Formula	Method	Remark	Estimated Tauc gap [eV]
amorphous Zr63Hf24La13 oxide	ML-r2SCAN with HSE06's shift	a learned potential made the glass; this method failed a lab check	5.19
glassy (HfO<sub>2</sub>)<sub>0.452</sub>(BaO)<sub>0.28</sub>(SiO<sub>2</sub>)<sub>0.194</sub>(Al<sub>2</sub>O<sub>3</sub>)<sub>0.075</sub>	ML-r2SCAN with HSE06's shift	a learned potential made the glass; this method failed a lab check	5.73
amorphous Sn51Zn19Ni17Mo13 oxide	ML-r2SCAN with HSE06's shift	a learned potential made the glass; this method failed a lab check	3.08
glassy (TiO<sub>2</sub>)<sub>0.675</sub>(P<sub>2</sub>O<sub>5</sub>)<sub>0.166</sub>(Ta<sub>2</sub>O<sub>5</sub>)<sub>0.159</sub>	ML-r2SCAN with HSE06's shift	a learned potential made the glass; this method failed a lab check	4.24
amorphous Si74Ta26 oxide	ML-r2SCAN with HSE06's shift	a learned potential made the glass; this method failed a lab check	5.42
glassy (SiO<sub>2</sub>)<sub>0.844</sub>(La<sub>2</sub>O<sub>3</sub>)<sub>0.121</sub>(B<sub>2</sub>O<sub>3</sub>)<sub>0.035</sub>	ML-r2SCAN with HSE06's shift	a learned potential made the glass; this method failed a lab check	6.58
glassy (In<sub>2</sub>O<sub>3</sub>)<sub>0.66</sub>(Ta<sub>2</sub>O<sub>5</sub>)<sub>0.3</sub>(Al<sub>2</sub>O<sub>3</sub>)<sub>0.04</sub>	ML-r2SCAN with HSE06's shift	a learned potential made the glass; this method failed a lab check	3.48
amorphous Si77Co18Zr5 oxynitride with 5% N	ML-r2SCAN with HSE06's shift	a learned potential made the glass; this method failed a lab check	5.09
glassy (HfO<sub>2</sub>)<sub>0.58</sub>(CaO)<sub>0.42</sub>	ML-r2SCAN with HSE06's shift	a learned potential made the glass; this method failed a lab check	5.55
amorphous Sb32S68	ML-r2SCAN with HSE06's shift	a learned potential made the glass; this method failed a lab check	1.79
amorphous Si78Ni22 oxide	ML-r2SCAN with HSE06's shift	a learned potential made the glass; this method failed a lab check	5.42
glassy In<sub>15</sub>Sb<sub>30</sub>Se<sub>42</sub>S<sub>13</sub>	ML-r2SCAN with HSE06's shift	a learned potential made the glass; this method failed a lab check	1.23